Learned estimates of DFT results (not calculations)

ML-r²SCAN run on PdAu6Ga (space group I4/mmm) finished: shear modulus G = 21.3 GPa
ML-r²SCAN run on RuCuNi2 (space group P-3m1, #164) finished: shear modulus G = 94 GPa
ML-r²SCAN run on Ga4BaO7 (space group P63/m, #176) finished: shear modulus G = 69 GPa
ML-r2SCAN+U run on MoFr3F7 (space group Pbam, #55) finished: shear modulus G = 9.2 GPa
ML-r²SCAN run on Zn2Ni9Cr (space group P4/mmm, #123) finished: shear modulus G = 93 GPa
ML-r²SCAN run on ThOs4Tc4N (space group Cmc21, #36) finished: shear modulus G = 119 GPa
ML-r²SCAN run on BaCuPuS3 (space group Cmcm) finished: shear modulus G = 31.0 GPa
ML-r²SCAN run on Ni9AlSn2 (space group P4/mmm) finished: shear modulus G = 91 GPa
ML-r2SCAN+rVV10 run on Bi3Sc4CeS2O2 (space group P4/nmm, #129) finished: shear modulus G = 33.0 GPa
ML-r²SCAN run on AlNiCoMg3 (space group F-43m, #216) finished: shear modulus G = 52 GPa
ML-r²SCAN run on AlGa3Mg4Sr2 (space group P-4m2, #115) finished: shear modulus G = 25.5 GPa
ML-r2SCAN+U run on NbNiO3 (space group P-1, #2) finished: shear modulus G = 73 GPa
ML-r²SCAN run on UTi18Bi2O9 (space group I41/amd) finished: shear modulus G = 70 GPa
ML-r2SCAN+U run on W2TiO8 (space group P213, #198) finished: shear modulus G = 33.3 GPa
ML-r2SCAN+rVV10 run on GaNiBa2 (space group Pmc21, #26) finished: shear modulus G = 7.0 GPa
ML-r²SCAN run on Au3V3Ti15C14 (space group P21/m, #11) finished: shear modulus G = 121 GPa